Machine-learned estimates follow: all values approximate what the named method would give, and none is a calculation or measurement. Some random noise has been added.

With exchange and correlation described by ML-estimated r2SCAN, the segregation energy (minimum dopant energy over interface sites minus its energy within the semiconductor) for a substitutional Sn atom located at the Si(001)/amorphous Ta0.7Ga0.3O2.2 boundary (remark: an idealized interface; a learned potential made the glass) is about -0.1 eV.
The table lists the ML-estimated r2SCAN work of separation (relaxed separated slabs minus the joined interface, per unit area, with the impurity on its preferred side) for fluorite-type CoSi2(111) coated with Ag(111), with N at 1/4 monolayer coverage at the boundary (remark: not checked against measurements) as about 0.97 J/m2.
At the ML-estimated HSE06 level, the pairwise binding energy for the nearest-neighbour configuration of substitutional Br on the S site and the Se-on-S substitution in ZnS (F-43m) (remark: all defects neutral) is 0.8 eV.
According to ML-estimated r2SCAN+rVV10, the relaxed interfacial work of separation for a film of Ta(110) on tetragonal zirconia-type HfO2(001) with N at a dose of 1.2e15 cm^-2 at the interface (remark: this method failed a lab check: a work of adhesion's change between two substrates) equals about 1.41 J/m².
In ML-estimated r2SCAN, the interfacial work of separation associated with a layer of Au(111) on a substrate of Ta-ended ε-Fe2N-type Ta2N(0001) with 5.2 atoms of S per square nanometre sandwiched between them (remark: not checked against measurements) is 0.87 J/m2.
Estimated binding energy (drop in energy from two distant neutral defects to one neutral pair) for the nearest-neighbour configuration of one Ti atom in an interstitial position and the Cl_P substitutional defect in zinc-blende InP (ML-estimated HSE06): 0.36 eV.
For a system consisting of the Zr_i defect at the Bi/Ge(001) interface (remark: an idealized interface), the ML-estimated r2SCAN segregation energy per dopant atom is -1.3 eV.
Going by ML-estimated r2SCAN, the segregation energy (energy change on moving the dopant from inside the semiconductor to its most stable interface site) for the Ta5B6/Si(110) heterointerface hosting an extra vanadium atom between lattice sites (remark: an idealized interface) should be -1.6 eV.
The ML-estimated r2SCAN data give the solute segregation energy (energy with the dopant at its preferred interface site less that with it in the semiconductor) for substitutional Mg sitting between the Sc film and the SiGe(001) surface (remark: an idealized interface) as -1.7 eV.
Within the ML-estimated r2SCAN+rVV10 approximation, the work of adhesion (energy per area to part the interface into relaxed surfaces, leaving the impurity where the energy is lower) for the Au(001)/Ru-ended caesium chloride-type RuSi(111) interface with 9.4 Cl atoms per square nanometre (remark: this method has passed no lab check, and failed one on pairs that react) takes the value 0.4 J/m².
Density functional theory with ML-estimated r2SCAN puts the minimum segregation energy (interface minus semiconductor interior, at the most favourable site) for the Ru interstitial at the buried interface of VIr3 (relaxed from COD 1538096)-covered SiGe(110) (remark: an idealized interface) at -1.5 eV.
Turning to Ag(111) on TiN(110) (rock salt structure) with 0.55 ML of H trapped beneath the film (remark: this method has passed no lab check, and failed one on pairs that react), the ML-estimated r2SCAN+rVV10 relaxed work of separation (impurity left on the energetically preferred surface) amounts to about 1.2 J/m2.
Applied to TaN-ended ε-Fe2N-type Ta2N(-12-11) covered first with F at 6.9 atoms per nm² and then with Sb(0001) (remark: this method has passed no lab check, and failed one on pairs that react), ML-estimated r2SCAN+rVV10 gives the relaxed separation energy per unit area as about 0.6 J/m2.
For the interface between Cu(111) and Fe2P-type Pd2Si(0001) containing Cl at a coverage of 0.43 ML (remark: this method has passed no lab check, and failed one on pairs that react), the relaxed work of separation expected from ML-estimated r2SCAN+rVV10 is 0.83 J/m2.
Method: ML-estimated r2SCAN; property: energy of segregation (dopant at the optimal interface site minus dopant in the semiconductor); structure: the Mo interstitial at the interface that Si(001) forms with LaZn4 (remark: an idealized interface); value: about -2.60 eV.
